Learned estimates of DFT results for known or invented materials (not simulated directly):

ML-r2SCAN run on orthorhombic ZrTiSi in Pnma, Ti–Zr antisite pair, charge: 0 finished: formation energy of a pair of neighbouring anti-site defects = 0.82 eV
ML-r2SCAN+rVV10 with HSE06 band edges run on orthorhombic AsPdNO2F8 in Amm2, interstitial F (remark: further charges may be stable) finished: E(0/-) - E_VBM = 1.97 eV
ML-HSE06 run on cubic Pb7ZnTi8O24 in Pm-3m finished: formation energy = -2.34 eV/atom
ML-HSE06 run on (11-20)-oriented hexagonal Cs3NaY3Cd5GaTe13 surface in P6_3mc, from the bulk band edges finished: ionization potential (IP) = 4.87 eV
ML-r2SCAN run on (10-10)-oriented trigonal NiPtLiO6 surface in P-31c finished: work function = 6.41 eV
ML-r2SCAN+rVV10 run on LaN(100) with a ScPdSb(100) overlayer (remark: this method failed a lab check) finished: separation work = 1.16 J m⁻²
ML-r2SCAN+rVV10 run on amorphous 55.4TiO2–35.9GeO2–4.9Al2O3–3.8La2O3 (mol%) (remark: a learned potential made the glass) finished: per-atom formation energy = -2.79 eV/atom
ML-r2SCAN+U+rVV10 run on K12Fe11Ag4Cl48 in P-1 finished: shear modulus G = 7.6 GPa